ML-HSEsol predicts that Na2RbAs (#225) has a predicted E_gap of 1.25 eV.
ML-r²SCAN gives DyLiP4O12 (#15) a static dielectric constant of 6.16.
ML-r²SCAN predicts that CaPt3Sc4 (#121) has a bulk modulus of 90 GPa.
ML-HSE06 + SOC predicts that the junction between GaAsSb (Sb content 50%) and Al0.375Ga0.625As0.75P0.25, strained to InP (001) (remark: this method failed a lab check) has a valence-band edge of GaAs0.5Sb0.5 above that of Al0.375Ga0.625As0.75P0.25 of 0.46 eV.
ML-r²SCAN gives Rh5AgTe2 (Cmmm) a heat of formation of -0.04 eV/atom.
ML-r²SCAN with HSE06 band edges predicts that hydrogen in an interstitial position (H_i) in CuFS3 (#62) (Δμ at the growth limit of lowest defect ΔH_f) (remark: further charges may be stable) has a formation energy with the Fermi level at midgap of 1.08 eV.
ML-HSE predicts that a substitutional vanadium impurity at the scandium site in AgScSe2 (#19) (remark: further charges may be stable) has an ε(+/0) − E_v of 0.01 eV.
ML-r²SCAN+rVV10 predicts that the Sb–Au antisite pair in Au3RhSb2 (#61) (charge: 0) has a swap energy ΔE_swap for two nearby atoms of 1.14 eV.
ML-r²SCAN predicts that ScCoNi2Ga4 (R-3m) has a heat of formation of -0.41 eV/atom.
ML-r²SCAN gives Al2O3 covered by MgW, with 4.5 interfacial O atoms per nm² (remark: a learned potential made the glass; this method failed a lab check) an effective work function of 3.43 eV.
ML-r²SCAN+rVV10 gives ScTlP2S6 (#43) a heat of formation of -0.85 eV/atom.
ML-DD-r²SCANH with spin-orbit coupling gives In2CuGeO6 (#1) a predicted E_gap of 3.53 eV.
ML-r²SCAN predicts that PtIrInMnN2 (#47) has an electron-phonon resistivity at 300 K of 27.5 uOhm cm.
ML-r²SCAN gives RuW3 (#20) a predicted E_gap of 0.00 eV.
ML-r²SCAN predicts that the (0001) surface of CaZnGaAs2 (R-3m) has an ionization potential (IP) of 4.41 eV.
ML-r²SCAN with HSE06's shift predicts that tellurium zinc niobium zirconium oxide glass (Zn/(Te+Zn+Nb+Zr) = 0.32, Nb/(Te+Zn+Nb+Zr) = 0.22, Zr/(Te+Zn+Nb+Zr) = 0.12) (remark: a learned potential made the glass; this method failed a lab check) has a predicted band gap energy by the Tauc method of 3.92 eV.